# Values estimated by a neural network (not first-principles results)

crystal & method & interface energy [J/m²] \\
\hline
VSb$_{2}$/AlP (001) contact & ML-DFT-r2SCAN & 1.02 \\
Yb/diamond (110) contact & ML-DFT-r2SCAN & 3.35 \\
Ag$_{3}$In/4H-SiC (0001) contact & ML-DFT-r2SCAN & 1.83 \\
Nb2Se on F-terminated diamond(001) & ML-DFT-r2SCAN & -3.42 \\